1. triclinic BaPtCo2F8 (P-1): ML-r²SCAN+U distance to the next valence band of its spin 0.12 eV
2. Pb2CuO2Br2 (I4/mmm): ML-r²SCAN+rVV10 distance to the next valence band of its spin 0.41 eV
3. monoclinic KCrP2S7 (C2): ML-r2SCAN meta-GGA distance to the next valence band of its spin 0.05 eV
4. Ca2BeNp3O12 (C2/c): ML-r2SCAN meta-GGA distance to the next valence band of its spin 0.01 eV
5. orthorhombic BaMnPb2Se4 (Cmcm): ML-r²SCAN+rVV10 distance to the next valence band of its spin 0.05 eV
6. tetragonal Ir8H24Si4MnN2Sb10 (I-4): ML-r²SCAN+rVV10 distance to the next valence band of its spin 0.11 eV
7. LiOsONCl5 (P21/m): ML-r²SCAN+rVV10 distance to the next valence band of its spin 0.00 eV
8. monoclinic Sr2CrSbO6 (P2_1/c): ML-r²SCAN+U distance to the next valence band of its spin 0.01 eV
9. Na2Ti2MnO6 (C2/m): ML-r²SCAN+U distance to the next valence band of its spin 0.09 eV
10. Ba3MnCo2O8 (P-3m1): ML-r²SCAN+U distance to the next valence band of its spin 0.01 eV
11. monoclinic CuSiP2H7N12 (P2_1): ML-r²SCAN+rVV10 distance to the next valence band of its spin 0.02 eV
12. monoclinic Cs3Ba2NpSe6 (C2/m): ML-r²SCAN+rVV10 distance to the next valence band of its spin 0.06 eV
13. hexagonal Ra3Na3Zr3V3O17 (P6_3/mmc): ML-r²SCAN+U distance to the next valence band of its spin 0.00 eV
14. monoclinic RuSi2O6 (C2/c): ML-r²SCAN+U distance to the next valence band of its spin 0.03 eV
15. cubic SrV2O5 (Pm-3n): ML-r²SCAN+U distance to the next valence band of its spin 0.00 eV
16. monoclinic KRb14La14Pu7HS43 (C2/m): ML-r²SCAN+rVV10 distance to the next valence band of its spin 0.03 eV
17. triclinic C5Na6N2NiO6 (P-1): ML-r²SCAN+U+rVV10 distance to the next valence band of its spin 0.12 eV
18. orthorhombic KVHTe2O7 (Pbam): ML-r²SCAN+U distance to the next valence band of its spin 0.00 eV
19. tetragonal Mn2TiF8 (I-4): ML-r²SCAN+U distance to the next valence band of its spin 0.04 eV
20. monoclinic RbK2GdF6 (C2/m): ML-r2SCAN meta-GGA distance to the next valence band of its spin 0.01 eV
21. tetragonal InGeMoTe6 (P4_2nm): ML-r²SCAN+U distance to the next valence band of its spin 0.02 eV
22. rhombohedral Pr2CuCoO6 (R-3): ML-r²SCAN+U distance to the next valence band of its spin 0.04 eV
23. monoclinic NaEuN4O12 (P2_1/c): ML-r2SCAN meta-GGA distance to the next valence band of its spin 0.00 eV
24. tetragonal Li8IrRuO10 (I4): ML-r2SCAN meta-GGA distance to the next valence band of its spin 0.16 eV
25. monoclinic HoCo3(AsO4)4 (Pm): ML-r²SCAN+U distance to the next valence band of its spin 0.02 eV
26. tetragonal GeFe2F6 (P4_2/mnm): ML-r²SCAN+U distance to the next valence band of its spin 0.00 eV
27. monoclinic HgCoF5 (C2/c): ML-r²SCAN+U distance to the next valence band of its spin 0.07 eV
28. monoclinic GaVAs2O7 (C2): ML-r²SCAN+U distance to the next valence band of its spin 0.12 eV
29. trigonal FeSn3(VO4)6 (P31c): ML-r²SCAN+U distance to the next valence band of its spin 0.00 eV
30. monoclinic RbVFeSbO6 (C2): ML-r²SCAN+U distance to the next valence band of its spin 0.22 eV
31. Ba2NiF7 (P21/m): ML-r²SCAN+U distance to the next valence band of its spin 0.00 eV
32. Mn2Ge3Sb2MoO16 (P1): ML-r²SCAN+U distance to the next valence band of its spin 0.26 eV